BaSi(AsO4)2 (space group C2/m), (100) surface, from the bulk band edges / ML-DFT-HSE06 / E$_{vac}$ − E$_{VBM}$: 10.3 eV
Ge$_{2}$Te$_{3}$ (space group Pmm2, orthorhombic) / ML-r²SCAN+rVV10 / Drude plasma frequency: 4.2 eV
TlCoO (space group Cmcm, orthorhombic) / ML-r²SCAN+rVV10 (remark: without LO-TO splitting) / maximum zone-center phonon frequency (no LO-TO splitting): 629 cm⁻¹
PbSn$_{3}$O$_{5}$ (space group P2$_{1}$, monoclinic) / ML-r²SCAN+U / effective mass of holes: 1.1 m₀
Pnma SrSnO3(001) on I4/mmm Ca2ZnN2(001) / ML-r²SCAN+rVV10 with HSE06 band edges / band offset VBM(SrSnO$_{3}$) − VBM(Ca$_{2}$ZnN$_{2}$): -3.2 eV
Mg$_{11}$Cd$_{6}$InSe$_{6}$S$_{12}$ (space group P1, triclinic) / ML-DFT-r2SCAN / estimated E$_{g}$: 0.7 eV
Cs$_{2}$TaNbAg$_{6}$TeSe$_{11}$ (space group P1, triclinic) / ML-r²SCAN and r²SCAN+rVV10 / optical dielectric constant: 6.3
SbAl$_{2}$F$_{9}$ (space group P-3m1, trigonal) / ML-DFT-r2SCAN / electron effective mass m*: 1.5 m₀
Ni$_{2}$AuSi$_{2}$ (space group P4/mbm, tetragonal) / ML-DFT-r2SCAN / estimated E$_{g}$: 0.0 eV
HfCrGe (space group I4/mmm), (110) surface / ML-RPBE / DFT (RPBE) adsorption energy for C*: 1.6 eV
InAs/InAs0.8125P0.1875 on InP(001) / ML-HSE06 + SOC (remark: this method failed a lab check) / band offset VBM(InAs) − VBM(InAs$_{0.8125}$P$_{0.1875}$): 0.1 eV
ZrWO4 (space group P-421m) / ML-DFT-PBEsol / electron-phonon resistivity at 300 K: 48 μΩ-cm
bismuth(0001)/gallium phosphate (01−12) interface / ML-r²SCAN+rVV10 (remark: this method failed a lab check) / work of separation (WoS): 0.3 J m-2
MgMnTe2 (space group R3m) / ML-DFT-r2SCAN / electron effective mass m*: 1.9 m₀
gallium nitride channel with an a-B$_{0.6}$Nb$_{0.4}$O$_{1.9}$ dielectric / ML-r²SCAN with hybrid band edges (remark: a learned potential made the glass; this method failed a lab check) / electron tunneling barrier: 1.4 eV
AgScW$_{2}$O$_{8}$ (space group P-3c1, trigonal) / ML-DFT-r2SCAN / effective mass of holes: 5 m₀
1L WSi$_{2}$N$_{4}$ contacted by arsenic(0001) / ML-r²SCAN+rVV10 / unrelaxed work of separation W$_{sep}$: 0.3 J m-2
Ti$_{0.68}$Ag$_{0.15}$Ge$_{0.17}$ glass / ML-r²SCAN+rVV10 (remark: a learned potential made the glass) / formation energy: -0.1 eV/atom
Pa$_{2}$TeO$_{8}$(100) surface (space group P2$_{1}$/c, monoclinic) / ML-DFT-r2SCAN / surface energy: 0.9 J m-2
P63/mmc Mo2GaC(0001) on P6/mmm BaAg5(0001) / ML-r²SCAN+rVV10 (remark: this method failed a lab check) / work of interfacial separation: 3.1 J m-2
U$_{2}$Nb$_{5}$Si(010) surface (space group Pmmn, orthorhombic) / ML-DFT-r2SCAN / work function φ: 3.8 eV
amorphous Si$_{0.64}$W$_{0.3}$Al$_{0.06}$O$_{2.27}$ / ML-r²SCAN with HSE06's shift (remark: a learned potential made the glass; this method failed a lab check) / estimated optical band gap E$_{g}$ from the Tauc plot: 4.5 eV
AuGaZrO$_{4}$ (space group P2$_{1}$/c, monoclinic) / ML-r²SCAN and PBEsol+U / optical dielectric constant: 6.4
C2/c Lu2SiO5(10-1) on Fm-3m BaO(100), fit 2 / ML-r²SCAN+rVV10 with HSE06 band edges / band offset VBM(Lu$_{2}$SiO$_{5}$) − VBM(BaO): -1.9 eV